Read every value below as a machine-learned estimate of what the stated method would give, not as a calculation or measurement. Some random noise has been added.

Note that the ML-estimated HSE06 binding energy (energy released when two neutral defects form a neutral pair) for the Ni interstitial adjacent to a single Pd interstitial in Al2O3 (C2/m) is 1.39 eV.
The ML-estimated r2SCAN data give the work of separation after relaxation for an interface holding O at 4.5 atoms per nm² between CuPd(110) and WO2(100) (tugarinovite structure) (remark: not checked against measurements) as 0.89 J/m².
The neutral binding energy (referenced to the two isolated neutral defects, positive if pairing is favoured) obtained with ML-estimated HSE06 for a single B adatom with the Ta adatom as its nearest neighbour in monolayer MoS2 is about 3.1 eV.
ML-estimated HSE06 | the complex formed when an extra S atom between lattice sites joins a vacancy whose nearest neighbours include one Se in silicon | interstitial trapping energy (energy before capture minus energy after, neutral charge states throughout) | 5.0 eV
ML-estimated HSE06 binding energy (cost of moving the two defects far apart, all species neutral) for Cu occupying one Ce site immediately neighbouring one Zn atom in place of a host Ce atom in fluorite CeO2: 0.6 eV.
For the relaxed interfacial work of separation of Sb(0001) on wurtzite-type ZnO(10-10) with Ti at 1.50 monolayer coverage trapped beneath the film (remark: this method failed a lab check: a work of adhesion's change between two substrates), ML-estimated r2SCAN+rVV10 yields 1.31 J/m2.
If ML-estimated r2SCAN+rVV10 is used for the Ru(0001)/BaO-ended cubic perovskite-type BaSnO3(001) interface after the addition of 0.59 ML of F (remark: this method failed a lab check: a work of adhesion's change between two substrates), the resulting relaxed work of separation (impurity left on the energetically preferred surface) is 1.5 J/m2.
For Mn on a host lattice site next to one In atom in place of a host Ge atom in Ge (remark: all defects neutral), the binding energy at the ML-estimated HSE06 level of theory is about -0.14 eV.
Based on ML-estimated r2SCAN, the segregation energy for the In_Ge substitutional defect at the boundary between Ge(001) and a film of LaSi2 (ThSi2 type) (remark: an idealized interface) is estimated at -1.2 eV.
In ML-estimated r2SCAN, the relaxed work of separation (cost per unit area of detaching the film, with the impurity on the more favourable face) associated with the Sn(100)/Al-ended 211 MAX-type V2AlC(0001) interface after the addition of 6.1 S atoms per square nanometre (remark: not checked against measurements) is about 0.27 J/m2.
